Machine-learning estimates, not calculations

Formula & Functional & Remark & Work of separation [J/m²] \\
\hline
Pm-3m ScPt(111) on P-3m1 ZrTe2(0001) & ML-r2SCAN+rVV10 & - & 1.33 \\
hcp Os(0001)/monoclinic Ga4GeO8(20-1) interface & ML-r2SCAN+rVV10 & this method failed a lab check: work of separation & 0.9 \\
rutile IrO2(100)/rhombohedral SmSI(0001) interface & ML-r2SCAN+rVV10 & this method failed a lab check: work of separation & 0.41 \\
Pm-3m SrMg(110) on Pbam Ca2SnO4(010) & ML-r2SCAN+rVV10 & this method failed a lab check: work of separation & 2.67 \\
Pm-3m MgPd(100) on Pmmn TaNi3(100) & ML-r2SCAN+rVV10 & - & 3.67 \\
tetragonal HfO2(100)/monoclinic Cu2SiS3(010) interface & ML-r2SCAN+rVV10 & - & 1.91 \\
trigonal CuScS2(11-20)/cubic HfO2(111) interface & ML-r2SCAN+rVV10 & - & 0.98 \\
defect chalcopyrite ZnAl2Se4(100)/monoclinic ZrSe3(001) interface & ML-r2SCAN+rVV10 & - & 0.17 \\
cubic YZn(110)/tetragonal CoPt(101) interface & ML-r2SCAN+rVV10 & - & 3.7 \\
hexagonal Cd(0001)/hexagonal Cr2AlC(0001) interface & ML-r2SCAN+rVV10 & - & 2.56 \\
hexagonal Ru(0001)/orthorhombic NbB(001) interface & ML-r2SCAN+rVV10 & - & 4.93 \\
orthorhombic SrRuO3(010)/trigonal TiTe2(0001) interface & ML-r2SCAN+rVV10 & - & 0.77 \\
rhombohedral YOF(01-12)/hexagonal BN(0001) interface & ML-r2SCAN+rVV10 & - & 0.34 \\
fcc Al(100)/cubic La(111) interface & ML-r2SCAN+rVV10 & - & 2.27 \\
P-3m1 NiTe2(0001) on Fm-3m NaF(100) & ML-r2SCAN+rVV10 & this method failed a lab check: work of separation & 0.22 \\
bcc W(110)/fcc Pd(100) interface & ML-r2SCAN+rVV10 & - & 5.29 \\
Fm-3m ZrO2(111) on R-3m B6P(0001) & ML-r2SCAN+rVV10 & - & 2.37 \\
cubic ScPt3(110)/cubic YMg(110) interface & ML-r2SCAN+rVV10 & - & 4.85 \\
pyrite-type PdAs2(111)/trigonal BaMg2P2(0001) interface & ML-r2SCAN+rVV10 & this method failed a lab check: work of separation & 1.7 \\
R-3m PtCoO2(0001) on Pnma Ba3GeO(010) & ML-r2SCAN+rVV10 & this method failed a lab check: work of separation & 2.37 \\
orthorhombic ZrPtGe(101)/orthorhombic SrSn(001) interface & ML-r2SCAN+rVV10 & - & 1.71 \\
L12 VIr3(100)/hexagonal TiB2(10-12) interface & ML-r2SCAN+rVV10 & - & 5.45 \\
B2 VTc(100)/orthorhombic Ru2Si(001) interface & ML-r2SCAN+rVV10 & - & 5.19 \\
hcp Tl(0001)/tetragonal Ti5Te4(110) interface & ML-r2SCAN+rVV10 & - & 0.62 \\
Fm-3m CsF(110) on R-3 Ba2BiSbO6(11-20) & ML-r2SCAN+rVV10 & - & 0.66 \\
cubic LiZn(111)/cubic ZnS(111)A interface & ML-r2SCAN+rVV10 & this method failed a lab check: work of separation & 1.24 \\
rhombohedral HgIn(10-14)/hexagonal HfB2(0001) interface & ML-r2SCAN+rVV10 & - & 2.98 \\
triclinic Nb2Se9(001)/tetragonal AlInP2(112) [zincblende (110)] interface & ML-r2SCAN+rVV10 & - & 0.39 \\
Pm-3m ZrIr3(100) on F-43m CdTe(110) & ML-r2SCAN+rVV10 & this method failed a lab check: work of separation & 2.24 \\
cubic LuRh2(100)/tetragonal Y2BiO2(101) interface & ML-r2SCAN+rVV10 & - & 2.44 \\
Ca(111)–MoSi2(001) interface & ML-r2SCAN+rVV10 & this method has passed no lab check, and failed one on pairs that react & 2.69 \\
fcc Au(111)/cubic LaNi2(111) interface & ML-r2SCAN+rVV10 & - & 2.81 \\